Estimated by a model fitted to DFT

Pmmn TaNi3(010) on I4/mmm PbF4(001) by estimated r²SCAN+rVV10 (remark: this method failed a lab check: work of separation) -> work of separation W_sep 6.2 J/m2
P63mc BeO(0001)A on Pnma Sr2Si(100) by estimated r²SCAN+rVV10 -> work of separation W_sep 1.3 J/m2
scandium antimonide (100)/gold (111) by estimated r²SCAN+rVV10 -> work of separation W_sep 1.6 J/m2
I4/m Nb5Te4(100) on P-3m1 La2O2S(0001) by estimated r²SCAN+rVV10 (remark: this method failed a lab check: work of separation) -> work of separation W_sep 0.2 J/m2
zinc (0001)/zirconium pentatelluride (021) by estimated r²SCAN+rVV10 -> work of separation W_sep 0.5 J/m2
lanthanum monotelluride (100)/hafnium disulfide (0001) by estimated r²SCAN+rVV10 (remark: this method failed a lab check: work of separation) -> work of separation W_sep 1.2 J/m2
GST124 (0001)/strontium oxide (100) by estimated r²SCAN+rVV10 -> work of separation W_sep 0.4 J/m2
HfMo2 (100)/hexagonal gallium nitride (11-20) by estimated r²SCAN+rVV10 (remark: this method failed a lab check: work of separation) -> work of separation W_sep 3.6 J/m2
calcium (111)/palladium monogermanide (101) by estimated r²SCAN+rVV10 -> work of separation W_sep 2.4 J/m2
trigonal lanthanum oxide (0001)/hexagonal silicon nitride (11-20) by estimated r²SCAN+rVV10 -> work of separation W_sep 1.8 J/m2
tantalum nitride (10-11) [P-62m]/LaCuO3 (10-14) by estimated r²SCAN+rVV10 -> work of separation W_sep 4.2 J/m2
titanium aluminide (110)/calcium chloride (100) by estimated r²SCAN+rVV10 (remark: this method failed a lab check: work of separation) -> work of separation W_sep 0.6 J/m2
CuAu(101) on LaGaO3(010) (orthorhombic perovskite structure) by estimated r²SCAN+rVV10 (remark: this method failed a lab check: a work of adhesion's change between two substrates) -> work of separation W_sep 1.6 J/m2
Fd-3m TiW(111) [bcc (111)] on I4/mcm W2B(001) by estimated r²SCAN+rVV10 -> work of separation W_sep 5.7 J/m2
trinickel silicide (110)/NbIr3 (110) by estimated r²SCAN+rVV10 -> work of separation W_sep 5.6 J/m2
tantalum (110)/lanthanum gallate (120) (orthorhombic perovskite type) by estimated r²SCAN+rVV10 (remark: this method failed a lab check: a work of adhesion's change between two substrates) -> work of separation W_sep 2.6 J/m2